In place of calculations or measurements, all entries below give a machine-learned model's estimate of what the named method would yield. Some random noise has been added.

The table lists the estimated r2SCAN separation energy per unit area (after relaxation, impurity kept on the side that minimizes the energy) for Sb(0001)/Si-ended W5Si3(110) (W5Si3 structure) with F impurities at 1.3e15 cm⁻² between film and substrate (remark: not checked against measurements) as 0.1 J/m².
The table lists the estimated r2SCAN relaxed separation energy per unit area for an overlayer of Al(111) on MgB-ended aluminium diboride-type MgB2(10-14) with S at a coverage of 1/4 ML at the buried interface (remark: not checked against measurements) as 1.04 J/m².
With the estimated r2SCAN+rVV10 functional, the work of separation after relaxation for the Sn(100)-on-Mo2N(100) (anti-anatase structure) interface carrying 5.0 atoms of C per square nanometre (remark: this method has passed no lab check, and failed one on pairs that react) works out to 0.6 J/m².
Note that the estimated r2SCAN film-substrate work of separation (including relaxation, with the impurity remaining on the surface where it is more stable) for VN(110) (rock salt structure) coated with Au(001), with 14.1 atoms of B per square nanometre at the boundary (remark: not checked against measurements) is about 1.9 J/m².
Note on Ir(111) on Sr2TiO4(001) (K2NiF4 structure) with 0.38 ML of F between them (remark: this method failed a lab check: a work of adhesion's change between two substrates): relaxed work of separation (impurity left on the energetically preferred surface) with estimated r2SCAN+rVV10 is 1.46 J/m².
Density functional theory with estimated r2SCAN puts the interfacial work of separation for La(001) bonded to β-YF3-type YF3(010) with N at 8.4 atoms per nm² in between (remark: not checked against measurements) at 1.2 J/m2.
In estimated r2SCAN+rVV10, the work of separation after relaxation associated with a layer of NiAl(110) on a substrate of VSi-ended A15-type V3Si(001) with F at an areal density of 3.8 nm^-2 sandwiched between them (remark: this method has passed no lab check, and failed one on pairs that react) is about 1.80 J/m².
The estimated r2SCAN+rVV10 data give the work of separation after relaxation for Au(111) deposited over 6.0e14 atoms/cm² of Cl on rutile-type RuO2(110) (remark: this method has passed no lab check, and failed one on pairs that react) as 1.0 J/m².
Turning to Mo(110) bonded to rock salt-type TiN(110) with O at 0.95 monolayer coverage in between (remark: not checked against measurements), the estimated r2SCAN relaxed separation energy per unit area amounts to 2.57 J/m2.
The value we adopt for the estimated r2SCAN work of separation after relaxation of Mo2N(001) (anti-anatase structure) coated with Cu(001), with 8.9e14 F atoms per square centimetre at the boundary (remark: not checked against measurements) is 0.70 J/m².
For the impurity-modified work of separation of a film of Au(001) on TaN-ended ε-Fe2N-type Ta2N(10-11) with 7.8 O atoms per square nanometre at the interface (remark: this method has passed no lab check, and failed one on pairs that react), estimated r2SCAN+rVV10 yields 0.5 J/m².
In estimated r2SCAN, the work of adhesion (energy per area to part the interface into relaxed surfaces, leaving the impurity where the energy is lower) associated with the Cu(111)/rhombohedral MoB2-type MoB2(10-14) interface after the addition of 12.8 atoms/nm² of S (remark: not checked against measurements) is about 0.6 J/m2.
